Machine-learning estimates, not calculations

Task: estimate the ML-estimated r²SCAN+rVV10 result for ZnGa2O4 (110)/BaZnF4 (010).
Answer: ideal work of separation 0.84 J/m²

Q: What does ML-estimated r²SCAN+rVV10 give for MgTe2 (100)/SrIn2O4 (001)?
A: The ideal work of separation is 0.96 J/m².

Q: What does ML-estimated r²SCAN+rVV10 give for SrPd2 (111)/Tm (0001)?
A: The ideal work of separation is 2.52 J/m².

Q: What does ML-estimated r²SCAN+rVV10 give for TmMg (110)/SnO (001) (remark: this method failed a lab check: work of separation)?
A: The ideal work of separation is 1.29 J/m².

Q: What does ML-estimated r²SCAN+rVV10 give for Cu (111)/MgBe2N2 (0001) (remark: this method failed a lab check: work of separation)?
A: The ideal work of separation is 1.12 J/m².

Task: estimate the ML-estimated r²SCAN+rVV10 result for P63/mmc V2GaC(0001) on Fddd TiSi2(111).
Answer: ideal work of separation 4.04 J/m²

Q: What does ML-estimated r²SCAN+rVV10 give for Pnma CaSnO3(010) on I-4 Cu2ZnSnSe4(100)?
A: The ideal work of separation is 0.58 J/m².

Task: estimate the ML-estimated r²SCAN+rVV10 result for Mo5Si3 (100)/MgTa2O6 (100) (remark: this method failed a lab check: work of separation).
Answer: ideal work of separation 1.33 J/m²

Q: What does ML-estimated r²SCAN+rVV10 give for ScPt3 (100)/Rb2CaH4 (001) (remark: this method failed a lab check: work of separation)?
A: The ideal work of separation is 1.17 J/m².

Q: What does ML-estimated r²SCAN+rVV10 give for tetragonal HfO2 (100)/NaInS2 (10-14)?
A: The ideal work of separation is 0.56 J/m².

Q: What does ML-estimated r²SCAN+rVV10 give for the ilmenite-structured ZnTiO3 (10−14)–Cu3Au (111) interface (remark: this method failed a lab check: a work of adhesion's change between two substrates)?
A: The ideal work of separation is 0.94 J/m².

Task: estimate the ML-estimated r²SCAN+rVV10 result for TaAs (001)/TiGe2 (111).
Answer: ideal work of separation 3.26 J/m²